{"formula": "amorphous Zn43In29Sn24Y4 oxide", "xc": "ML-DFT-r2SCAN", "remark": "a learned potential made the glass", "dielectric constant κ (static)": 15}
{"formula": "melt-quenched amorphous Hf-P-Al-O (cation ratio Hf:P:Al = 58:22:20)", "xc": "ML-DFT-r2SCAN", "remark": "a learned potential made the glass", "dielectric constant κ (static)": 12}
{"formula": "melt-quenched amorphous Ta-doped ZrO2 (8 cation % Ta)", "xc": "ML-DFT-r2SCAN", "remark": "a learned potential made the glass", "dielectric constant κ (static)": 24}
{"formula": "melt-quenched amorphous Zr-Ga-Bi-O (cation ratio Zr:Ga:Bi = 47:37:16)", "xc": "ML-DFT-r2SCAN", "remark": "a learned potential made the glass", "dielectric constant κ (static)": 20}
{"formula": "amorphous As41Bi12Sb9Te38", "xc": "ML-DFT-r2SCAN", "remark": "a learned potential made the glass", "dielectric constant κ (static)": 31}
{"formula": "melt-quenched amorphous Al-Pb-P-O (cation ratio Al:Pb:P = 57:35:8)", "xc": "ML-DFT-r2SCAN", "remark": "a learned potential made the glass", "dielectric constant κ (static)": 12}
{"formula": "melt-quenched amorphous (Si0.81Hf0.19)O2", "xc": "ML-DFT-r2SCAN", "remark": "a learned potential made the glass", "dielectric constant κ (static)": 5.2}
{"formula": "melt-quenched amorphous In-Sn-Ti-O (cation ratio In:Sn:Ti = 45:41:14)", "xc": "ML-DFT-r2SCAN", "remark": "a learned potential made the glass", "dielectric constant κ (static)": 17}
{"formula": "melt-quenched amorphous Nb-Ta-Ti-Ba-O (cation ratio Nb:Ta:Ti:Ba = 37:22:22:19)", "xc": "ML-DFT-r2SCAN", "remark": "a learned potential made the glass", "dielectric constant κ (static)": 21}
{"formula": "melt-quenched amorphous Zr-Si-Ba-O (cation ratio Zr:Si:Ba = 59:23:18)", "xc": "ML-DFT-r2SCAN", "remark": "a learned potential made the glass", "dielectric constant κ (static)": 16}
{"formula": "melt-quenched amorphous P-Zr-W-O (cation ratio P:Zr:W = 51:25:24)", "xc": "ML-DFT-r2SCAN", "remark": "a learned potential made the glass", "dielectric constant κ (static)": 9}
{"formula": "amorphous Cr66La34 oxide", "xc": "ML-DFT-r2SCAN", "remark": "a learned potential made the glass", "dielectric constant κ (static)": 15}